Estimated by a model fitted to DFT

## ZrH2(101)/CeO2(111) interface
surrogate r²SCAN+rVV10 results
remark: this method failed a lab check: work of separation
work of separation: 1.74 J/m2

## YPt3(100)/PtSi(011) interface
surrogate r²SCAN+rVV10 results
work of separation: 3.92 J/m2

## P6/mmm TaB2(10-11) on P-3m1 SrMg2As2(0001)
surrogate r²SCAN+rVV10 results
remark: this method failed a lab check: work of separation
work of separation: 1.22 J/m2

## NbB(010)/Ni2B(101) interface
surrogate r²SCAN+rVV10 results
work of separation: 5.27 J/m2